Learned estimates of DFT results for possibly hypothetical materials.

We ran ML-r2SCAN+D3 on amorphous Si14Sb6Te69Se11 (remark: a learned potential made the glass) and found that its predicted band gap E_g excluding band-tail states is 1.09 eV.
We ran ML-DFT-HSE06 on amorphous Al52Si34La14 oxide (remark: a learned potential made the glass) and found that its predicted band gap including tail states is 5.55 eV.